Surrogate-model predictions

Li(110) on N-ended MoN(11−20) (δ-MoN structure) by ML-estimated r2SCAN+rVV10 (remark: this method has passed no lab check, and failed one on pairs that react) => work of separation (WoS) 2.3 J/m2
PtCoO2(01-12)/barium fluoride (110) interface by ML-estimated r2SCAN+rVV10 (remark: this method failed a lab check: work of separation) => work of interfacial separation 0.8 J/m2
Sb2Te(0001)/RbTbSe2(0001) interface by ML-estimated r2SCAN+rVV10 (remark: this method failed a lab check: work of separation) => work of interfacial separation 0.3 J/m2
titanium(10-11)/BaO2H2(001) interface by ML-estimated r2SCAN+rVV10 (remark: this method failed a lab check: work of separation) => work of interfacial separation 1.5 J/m2
gold(I) iodide (001)/gallium telluride (20-1) interface by ML-estimated r2SCAN+rVV10 => work of interfacial separation 0.2 J/m2
platinum(100)/RbYS2(10-14) interface by ML-estimated r2SCAN+rVV10 (remark: this method failed a lab check: work of separation) => work of interfacial separation 1.5 J/m2
Fd-3m NdMg2(111) on I4/mmm OsAl2(001) by ML-estimated r2SCAN+rVV10 (remark: this method failed a lab check: work of separation) => work of interfacial separation 2.6 J/m2
barium germanate (001)/SrAgP(10-12) interface by ML-estimated r2SCAN+rVV10 => work of interfacial separation 1.1 J/m2
CuAl(001)/cesium fluoride (100) interface by ML-estimated r2SCAN+rVV10 (remark: this method failed a lab check: work of separation) => work of interfacial separation 0.6 J/m2
lanthanum oxychloride (001)/strontium dialuminate (110) interface by ML-estimated r2SCAN+rVV10 => work of interfacial separation 0.4 J/m2
LaPb3(100)/TiAlN2(001) [rock salt (100)] interface by ML-estimated r2SCAN+rVV10 => work of interfacial separation 1.3 J/m2
YGe(001)/scandium monotelluride (10-10) interface by ML-estimated r2SCAN+rVV10 => work of interfacial separation 0.7 J/m2